At the ML-RPBE level, a (130)-oriented surface of Be$_3$SiC (Cmcm) shows an adsorption energy of CO by RPBE of -0.94 eV.

At the ML model of the study of adsorption in HSE06+D4 (starting from r2SCAN's structures) level, the (112) surface of AsAl4 (I4/mmm) shows an adsorption energy of H2O by HSE06+D4 of -0.60 eV.

At the ML-RPBE level, a (201)-oriented surface of V$_5$Mo$_7$ (C2/m) shows an adsorption energy of S by RPBE of -2.91 eV.

At the ML model of the study of adsorption in HSE06+D4 (starting from r2SCAN's structures) level, the (21-31) surface of Cs2Nb2Sb (R-3m) shows an adsorption energy of O by HSE06+D4 of -1.39 eV.

At the ML-DFT-r2SCAN level, a (10$\bar{1}$2)-oriented surface of Zr$_2$V$_3$Co (P6$_3$/mmc) shows an adsorption energy of H by r2SCAN of -1.12 eV.

According to ML-RPBE, a (310)-oriented surface of AgSn$_2$TePt$_4$Se$_9$ (C2/m) has an adsorption energy of N by RPBE of 1.51 eV.

At the ML model of the study of adsorption in HSE06+D4 (starting from r2SCAN's structures) level, a (001)-oriented surface of ZnGa$_2$TiO$_6$ (Imm2) shows an adsorption energy of CO by HSE06+D4 of -0.50 eV.

According to ML-DFT-r2SCAN, a (010)-oriented surface of Zr$_2$Cu$_2$Si$_3$ (Cmcm) has an adsorption energy of H by r2SCAN of -0.06 eV.